Estimated by a model fitted to DFT

Q: What does ML-predicted HSE06 give for interstitial Cu next to interstitial vanadium (V, which isn't a vacancy) in diamond cubic Si in Fd-3m?
A: The binding energy (positive if they attract) (Cu_i(+1) + vanadium_i(0) → Cu_i–vanadium_i(+1)) is 0.59 eV.

Task: estimate the ML-predicted HSE06 result for a nearest-neighbor pair of magnesium on the hafnium site and hafnium at a zirconium site in Hf0.5Zr0.5O2 in hafnia's polar orthorhombic form, with Hf and Zr in alternate (001) planes.
Answer: binding energy of the pair in charge state +1 0.24 eV

Task: estimate the ML-estimated HSE06 result for the Mn_Ga-Ti_Ga pair in wurtzite GaN.
Answer: binding energy of the complex formed via Mn_Ga(-1) + Ti_Ga(+1) → Mn_Ga–Ti_Ga(0) 0.66 eV

Task: estimate the estimated HSE06 result for Sb on C's site next to vanadium (V, which isn't a vacancy) on Si's site in 4H-SiC in P63mc.
Answer: binding energy Eb (positive means attraction) for (Sb_{C}-vanadium_{Si})⁰ from Sb_{C}⁺ + vanadium_{Si}⁻ 1.27 eV

Task: estimate the ML-estimated HSE06 result for tin on the titanium site paired with a copper interstitial in anatase TiO2.
Answer: charge-conserving binding energy for Sn_Ti(0) + Cu_i(+3) → Sn_Ti–Cu_i(+3) 0.01 eV

Task: estimate the estimated HSE06 result for a nearest-neighbor pair of a Sr_Hf substitution and aluminum in place of one hafnium atom in polar orthorhombic HfO2.
Answer: binding energy (positive if they attract) (between neutral defects) 1.45 eV

Task: estimate the surrogate HSE06 result for the C_Al-Li_Al complex in α-Al2O3 (remark: shallow levels aren't counted).
Answer: -3/-5 level, VBM-referenced 6.78 eV

Task: estimate the surrogate HSE06 result for the nearest-neighbour pair of interstitial Ni and substitutional Sn on the Ga site in beta-Ga2O3 in C2/m.
Answer: binding energy with pair and constituents neutral 0.08 eV